Surrogate-model predictions

CsN₃ (110) [I4/mcm]/SnSe₂ (0001) [P-3m1]; estimated r2SCAN+rVV10; work of interfacial separation: 0.15 J/m^2
Zr (10-10) [P6₃/mmc]/HfW₂ (100) [Fd-3m]; estimated r2SCAN+rVV10; work of interfacial separation: 4.98 J/m^2
Ti₂N (111) [P4₂/mnm]/V₆Si₅ (110) [Ibam]; estimated r2SCAN+rVV10; work of interfacial separation: 3.91 J/m^2
Pm-3m ScPt3(111) on Fd-3m Ge(110); estimated r2SCAN+rVV10 (remark: this method failed a lab check: work of separation); work of interfacial separation: 2.88 J/m^2
WC (10-11) [P-6m2]/AgAlS₂ (110) [I-42d]; estimated r2SCAN+rVV10 (remark: this method failed a lab check: work of separation); work of interfacial separation: 2.09 J/m^2
TaRu (101) [P4/mmm]/Ni₃N (10-11) [P6₃22]; estimated r2SCAN+rVV10; work of interfacial separation: 4.69 J/m^2
Y₂C (0001) [R-3m]/ThN (100) [Fm-3m]; estimated r2SCAN+rVV10; work of interfacial separation: 1.38 J/m^2
TiAl₃ (112) [I4/mmm]/Nb₃Sn (100) [Pm-3n]; estimated r2SCAN+rVV10; work of interfacial separation: 3.54 J/m^2
P63/mmc Zn(0001) on Pm-3m MgAu(100); estimated r2SCAN+rVV10; work of interfacial separation: 1.79 J/m^2
SmSI (0001) [R-3m]/PrBr₃ (10-10) [P6₃/m]; estimated r2SCAN+rVV10; work of interfacial separation: 0.21 J/m^2
Ni₂Si (100) [Pnma]/PrBr₃ (10-11) [P6₃/m]; estimated r2SCAN+rVV10 (remark: this method failed a lab check: work of separation); work of interfacial separation: 0.74 J/m^2
V₃Ge (100) [Pm-3n]/Co (100) [Fm-3m]; estimated r2SCAN+rVV10; work of interfacial separation: 4.82 J/m^2
Ia-3 In2O3(110) on Pnma ScAlO3(001); estimated r2SCAN+rVV10; work of interfacial separation: 2 J/m^2
C2/m CuAl(001) on Pm-3m HoMg(100); estimated r2SCAN+rVV10; work of interfacial separation: 3.19 J/m^2
Ta₄AlC₃ (0001) [P6₃/mmc]/Mo₂B (211) [I4/mcm]; estimated r2SCAN+rVV10; work of interfacial separation: 5.52 J/m^2
Ag₂F (01-11) [P-3m1]/LuS (100) [Fm-3m]; estimated r2SCAN+rVV10; work of interfacial separation: 2.38 J/m^2